Estimates for ideal, clean interfaces

{"compound": "orthorhombic Hf3AlN (001) on a cubic Pd3Sn (100) substrate", "method": "estimated r²SCAN+rVV10", "work of separation [J/m²]": 4.57}
{"compound": "cubic V3Si (110) on a B1 NaH (100) substrate", "method": "estimated r²SCAN+rVV10", "remark": "this method failed a lab check: work of separation", "work of separation [J/m²]": 1.07}
{"compound": "Fm-3m NaF(100) on Pn-3m SiC2N4(110)", "method": "estimated r²SCAN+rVV10", "work of separation [J/m²]": 0.14}
{"compound": "tetragonal Co2B (211) on a cubic HfN (100) substrate", "method": "estimated r²SCAN+rVV10", "work of separation [J/m²]": 3.5}
{"compound": "orthorhombic La3TaO7 (001) on a cubic RbF (100) substrate", "method": "estimated r²SCAN+rVV10", "work of separation [J/m²]": 0.54}
{"compound": "rutile-type RuO2 (100) on a rhombohedral SrCN2 (01-12) substrate", "method": "estimated r²SCAN+rVV10", "remark": "this method failed a lab check: work of separation", "work of separation [J/m²]": 0.93}
{"compound": "cubic FeSi (100) on a cubic antiperovskite Na3OCl (100) substrate", "method": "estimated r²SCAN+rVV10", "work of separation [J/m²]": 1.91}
{"compound": "tetragonal BiOF (001) on a cubic GeTe (100) substrate", "method": "estimated r²SCAN+rVV10", "work of separation [J/m²]": 0.36}
{"compound": "I4/mmm CaO2(001) on F-43m CdS(110)", "method": "estimated r²SCAN+rVV10", "work of separation [J/m²]": 0.44}
{"compound": "face-centered cubic Pt (111) on a hexagonal Ti (0001) substrate", "method": "estimated r²SCAN+rVV10", "work of separation [J/m²]": 6.52}
{"compound": "monoclinic ZrTe3 (001) on a trigonal Nd2O2Se (01-11) substrate", "method": "estimated r²SCAN+rVV10", "remark": "this method failed a lab check: work of separation", "work of separation [J/m²]": 0.52}
{"compound": "cubic Ar (111) on a benitoite-type BaTiSi3O9 (0001) substrate", "method": "estimated r²SCAN+rVV10", "work of separation [J/m²]": 0.12}